Values estimated by a neural network for real and hypothetical materials (not first-principles results):

ML-HSE06+SOC run on InAs0.5P0.5/In0.3125Al0.6875As0.875P0.125 on In0.125Ga0.875As(001) (remark: this method failed a lab check) finished: valence band offset E_v(InAs₀.₅P₀.₅) − E_v(In₀.₃₁₂₅Al₀.₆₈₇₅As₀.₈₇₅P₀.₁₂₅) = 0.35 eV
ML-HSE06+SOC run on In₀.₃₁₂₅Ga₀.₆₈₇₅As₀.₂₅Sb₀.₇₅–In₀.₉₃₇₅Al₀.₀₆₂₅As heterointerface on In₀.₁₂₅Al₀.₈₇₅Sb(001) (remark: this method failed a lab check) finished: valence band offset E_v(In₀.₃₁₂₅Ga₀.₆₈₇₅As₀.₂₅Sb₀.₇₅) − E_v(In₀.₉₃₇₅Al₀.₀₆₂₅As) = 0.45 eV